{"compound": "orthorhombic HfTa4Al3", "space_group": "#47", "method": "ML-DFT (r2SCAN)", "longitudinal sound velocity vL [km s⁻¹]": 4.6}
{"compound": "trigonal TbTi4Al13Zn", "space_group": "#156", "method": "ML-DFT (r2SCAN)", "longitudinal sound velocity vL [km s⁻¹]": 7.2}
{"compound": "hexagonal BaLa2Zn6", "space_group": "#191", "method": "ML-DFT (r2SCAN)", "longitudinal sound velocity vL [km s⁻¹]": 3.3}
{"compound": "KO3", "space_group": "Imm2", "method": "ML-DFT (r2SCAN)", "longitudinal sound velocity vL [km s⁻¹]": 4.1}
{"compound": "rhombohedral Sc4Cu2AuGa", "space_group": "#166", "method": "ML-DFT (r2SCAN)", "longitudinal sound velocity vL [km s⁻¹]": 4.9}
{"compound": "orthorhombic Ca2Pd5Pt5", "space_group": "#47", "method": "ML-DFT (r2SCAN)", "longitudinal sound velocity vL [km s⁻¹]": 4.5}
{"compound": "orthorhombic TiVO4", "space_group": "#65", "method": "ML-r2SCAN+U", "longitudinal sound velocity vL [km s⁻¹]": 9.4}
{"compound": "tetragonal CaAuIn5", "space_group": "#123", "method": "ML-DFT (r2SCAN)", "longitudinal sound velocity vL [km s⁻¹]": 3.0}
{"compound": "hexagonal radium difluoride", "space_group": "#189", "method": "ML-DFT (r2SCAN)", "longitudinal sound velocity vL [km s⁻¹]": 3.6}
{"compound": "monoclinic C13H9ClFNO", "space_group": "#9", "method": "ML-r2SCAN+rVV10", "longitudinal sound velocity vL [km s⁻¹]": 3.5}
{"compound": "orthorhombic Cs2PdAg2", "space_group": "#71", "method": "ML-DFT (r2SCAN)", "longitudinal sound velocity vL [km s⁻¹]": 2.5}
{"compound": "triclinic Cu2NbTi3(RuO4)6", "space_group": "#1", "method": "ML-r2SCAN+U", "longitudinal sound velocity vL [km s⁻¹]": 7.2}
{"compound": "tetragonal NbPd2Ge2", "space_group": "#139", "method": "ML-DFT (r2SCAN)", "longitudinal sound velocity vL [km s⁻¹]": 4.9}
{"compound": "triclinic Ni7IrZn4", "space_group": "#2", "method": "ML-DFT (r2SCAN)", "longitudinal sound velocity vL [km s⁻¹]": 5.2}
{"compound": "SrTiGe3O9", "space_group": "P-6c2", "method": "ML-DFT (r2SCAN)", "longitudinal sound velocity vL [km s⁻¹]": 6.2}
{"compound": "orthorhombic Pt2HSb", "space_group": "#59", "method": "ML-DFT (r2SCAN)", "longitudinal sound velocity vL [km s⁻¹]": 3.7}
{"compound": "monoclinic BaGe(AsO4)2", "space_group": "#12", "method": "ML-DFT (r2SCAN)", "longitudinal sound velocity vL [km s⁻¹]": 5.2}
{"compound": "orthorhombic La3Sr3Sn2", "space_group": "#71", "method": "ML-DFT (r2SCAN)", "longitudinal sound velocity vL [km s⁻¹]": 3.3}
{"compound": "NiIrGa2", "space_group": "P-3m1", "method": "ML-DFT (r2SCAN)", "longitudinal sound velocity vL [km s⁻¹]": 4.7}
{"compound": "tetragonal VRu7", "space_group": "#123", "method": "ML-DFT (r2SCAN)", "longitudinal sound velocity vL [km s⁻¹]": 6.9}
{"compound": "tetragonal ZrVN", "space_group": "#129", "method": "ML-DFT (r2SCAN)", "longitudinal sound velocity vL [km s⁻¹]": 7.7}
{"compound": "Ti2Ni2Cu2SnAl", "space_group": "P-4m2", "method": "ML-DFT (r2SCAN)", "longitudinal sound velocity vL [km s⁻¹]": 5.7}
{"compound": "Si6O2F", "space_group": "Pnnm", "method": "ML-DFT (r2SCAN)", "longitudinal sound velocity vL [km s⁻¹]": 7.1}
{"compound": "LaMgPdCu", "space_group": "R3m", "method": "ML-DFT (r2SCAN)", "longitudinal sound velocity vL [km s⁻¹]": 3.9}